Learned estimates of DFT results (not calculations)

| formula | symmetry | functional | remark | estimated absorption edge offset above Eg [eV] |
|---|---|---|---|---|
| GSO (gadolinium oxyorthosilicate) | - | ML-r2SCAN shifted to the HSE06 gap | - | 0.091 |
| Ge18H32CuMg2O16 | P-1 | ML-r2SCAN+rVV10 shifted to the HSE06 gap | - | 0.471 |
| NaLi2La3As2P2 | Immm | ML-r2SCAN shifted to the HSE06 gap | - | 0.286 |
| Ba2Na2ThS5 | C2/m | ML-r2SCAN+rVV10 shifted to the HSE06 gap | - | 0.424 |
| Sr3B2Se3S3 | C2/c | ML-r2SCAN+rVV10 shifted to the HSE06 gap | - | 0.518 |
| P28H32O6 | Pmm2 | ML-r2SCAN+rVV10 shifted to the HSE06 gap | - | 0.165 |
| CuBe2AlO4 | P-3m1 | ML-r2SCAN shifted to the HSE06 gap | - | 0.790 |
| Ba2La2MgZr3O12 | R-3m | ML-r2SCAN shifted to the HSE06 gap | - | 0.294 |
| C8H18Br3S5Pr | Cc | ML-r2SCAN+rVV10 shifted to the HSE06 gap | 4f levels left out | 0.041 |
| Ca12AlZn6Cu6P15 | P2/m | ML-r2SCAN shifted to the HSE06 gap | - | 0.809 |
| SmAlSF4 | P21/c | ML-r2SCAN+rVV10 shifted to the HSE06 gap | 4f levels left out | 0.206 |
| Cd3Zn7Cl16 | Pm | ML-r2SCAN+rVV10 shifted to the HSE06 gap | - | 0.448 |
| GaSiAsO5 | Cmcm | ML-r2SCAN+rVV10 shifted to the HSE06 gap | - | 0.374 |
| AgGaGe2S6 | Cc | ML-r2SCAN+rVV10 shifted to the HSE06 gap | - | 0.170 |
| Hg2Zn2OF6 | Fd-3m | ML-r2SCAN shifted to the HSE06 gap | - | 1.242 |
| Ti2IBr2Cl | Pmn21 | ML-r2SCAN+U+rVV10 shifted to the HSE06 gap | - | 0.157 |
| LiZn2GaS4 | I-42m | ML-r2SCAN shifted to the HSE06 gap | - | 0.034 |
| Ca6Co3ScO12 | Pnc2 | ML-r2SCAN+U shifted to the HSE06 gap | - | 0.141 |
| OsSi2P4 | Cc | ML-r2SCAN shifted to the HSE06 gap | - | 0.497 |
| Gd3AsTe3 | Pmn21 | ML-r2SCAN+rVV10 shifted to the HSE06 gap | - | 0.508 |
| RbCuPSe3 | P21/c | ML-r2SCAN+rVV10 shifted to the HSE06 gap | - | 0.207 |
| MnTi(PO4)2 | P21/m | ML-r2SCAN+U shifted to the HSE06 gap | - | 0.034 |
| Ge7H3I2RbO6 | P3121 | ML-r2SCAN+rVV10 shifted to the HSE06 gap | - | 0.118 |
| KC3O4N5 | C2/m | ML-r2SCAN shifted to the HSE06 gap | - | 0.070 |
| GdBrF2 | Cmcm | ML-r2SCAN shifted to the HSE06 gap | - | 0.142 |
| B24H26Cl14N4Si | C2/m | ML-r2SCAN+rVV10 shifted to the HSE06 gap | - | 0.181 |
| LaBi2Te4I | P3m1 | ML-r2SCAN shifted to the HSE06 gap | - | 0.183 |
| AmPO4 | I41/a | ML-r2SCAN shifted to the HSE06 gap | - | 0.007 |
| Fr6Si2O7 | P21/c | ML-r2SCAN shifted to the HSE06 gap | - | 0.882 |
| KScSe2 | R-3m | ML-r2SCAN+rVV10 shifted to the HSE06 gap | - | 0.871 |
| FrSb2F11 | P21/c | ML-r2SCAN shifted to the HSE06 gap | - | 0.330 |
| BaIrC9F18 | C2/m | ML-r2SCAN shifted to the HSE06 gap | - | 0.412 |